HfIn5MoC [Pmc21] was studied in ML-r2SCAN, where its daylight through a 10 nm film equals 16.9 %.
BaYPaO6 [P-31c] was studied in ML-r2SCAN shifted to the HSE06 gap, where its refractive index at long wavelengths equals 1.87.
Within ML-r2SCAN, CoNbO4 [C2/m] is found to have a predicted least direct gap of 1.34 eV.
TiIGa2 [P4/mmm] was studied in ML-r2SCAN, where its elastic constant (C12) equals 36 GPa.